Learned estimates of DFT results for known or invented materials (not simulated directly)

I4/m Ga2Te5(100) on Pnma BaI2(001) | ML-r²SCAN+rVV10 (remark: this method failed a lab check) | work of interfacial separation 0.2 J m⁻²
Pm-3m thorium monotelluride (110)/P-4m2 Si3Ge(112) [diamond structure (110)] junction, lattice match 4 | ML-r²SCAN+rVV10 (remark: this method failed a lab check) | work of interfacial separation 2.0 J m⁻²
Fm-3m potassium iodide (100)/P2_1/m Bi2In4S9(001) junction | ML-r²SCAN+rVV10 (remark: this method failed a lab check) | work of interfacial separation 0.3 J m⁻²
Fm-3m sodium chloride (110)/Pnma calcium orthogermanate (010) junction | ML-r²SCAN+rVV10 (remark: this method failed a lab check) | work of interfacial separation 0.9 J m⁻²
I4/mcm Zr2Ni(101)/Pnma lead chloride (100) junction, lattice match 2 | ML-r²SCAN+rVV10 (remark: this method failed a lab check) | work of interfacial separation 1.7 J m⁻²
Pmn2_1 AgCd2GaS4(010)/Fm-3m zirconia(111) junction | ML-r²SCAN+rVV10 (remark: this method failed a lab check) | work of interfacial separation 0.6 J m⁻²
R-3m strontium nitride bromide (10-14)/Fm-3m rhodium(100) junction, lattice match 2 | ML-r²SCAN+rVV10 (remark: this method failed a lab check) | work of interfacial separation 1.9 J m⁻²
P-3m1 Sb2Te(0001)/P2/c gadolinium tantalate (001) junction | ML-r²SCAN+rVV10 (remark: this method failed a lab check) | work of interfacial separation 0.4 J m⁻²
Fm-3m Co2FeAl(111)/P4_2/mnm ruthenium dioxide (100) junction | ML-r²SCAN+rVV10 (remark: this method failed a lab check) | work of interfacial separation 3.6 J m⁻²
Cmc21 Bi2SiO5(100) on Fm-3m GeTe(111) | ML-r²SCAN+rVV10 (remark: this method failed a lab check) | work of interfacial separation 0.7 J m⁻²
Fm-3m ThN(110) on P-1 Mg2V2O7(001) | ML-r²SCAN+rVV10 (remark: this method failed a lab check) | work of interfacial separation 2.6 J m⁻²
Fm-3m Li2Se(111) on P63/mmc MoS2(0001) | ML-r²SCAN+rVV10 (remark: this method failed a lab check) | work of interfacial separation 0.3 J m⁻²